Estimated by a model fitted to DFT

Formula; Method; Remark; Work of separation [J/m²]
film of P4/mmm MnAl (001) on Fm-3m VN (100); estimated r²SCAN+rVV10; -; 4.62
P4/nmm BiOF(001) on R-3c InF3(0001); estimated r²SCAN+rVV10; -; 0.45
film of Fm-3m Co2MnAl (111) on Pnma ZrGe (001); estimated r²SCAN+rVV10; -; 3.95
film of I4/mcm CuAl2 (101) on P63/mmc RhTe (10-10); estimated r²SCAN+rVV10; -; 1.85
film of Pna21 CdP2 (100) on Pnma BeAl2O4 (101); estimated r²SCAN+rVV10; -; 1.05
film of R-3m LiPb (10-11) on Cmcm AgCuS (010); estimated r²SCAN+rVV10; this method failed a lab check: work of separation; 1.3
film of I4/mmm Pt2Si (100) on P4/nmm LaOF (001); estimated r²SCAN+rVV10; this method failed a lab check: work of separation; 0.85
film of Pnma TlAgTe (001) on I-42d SiO2 (101); estimated r²SCAN+rVV10; -; 1.78
film of P63/mmc TiSe (10-10) on R-3m MoB2 (10-14); estimated r²SCAN+rVV10; -; 1.89
film of I-4 Cu2ZnGeTe4 (001) on P4/nmm PbClF (001); estimated r²SCAN+rVV10; -; 0.36
Zn (0001) in contact with CeO2 (110); estimated r²SCAN+rVV10; this method failed a lab check: a work of adhesion's change between two substrates; 1.31
film of I4/m Nb4N5 (100) on P4/nmm PbBrF (001); estimated r²SCAN+rVV10; this method failed a lab check: work of separation; 0.71
film of P63/mmc Er (10-10) on Im-3m Ta (110); estimated r²SCAN+rVV10; -; 3.28
film of Im-3m K (110) on Pnma Ru2Si (010); estimated r²SCAN+rVV10; -; 1.23
Fddd Sc2S3(001) on I-42d CuAlS2(110); estimated r²SCAN+rVV10; -; 1.31
film of I-42d CdSiAs2 (110) on Pnma GeS (100); estimated r²SCAN+rVV10; -; 0.3